Predictions of a model fitted to DFT (not simulated directly).

When PuI₂ (space group Cmc2₁, #36) is calculated with ML-r²SCAN+U+rVV10, the elastic stiffness C12 is 12 GPa.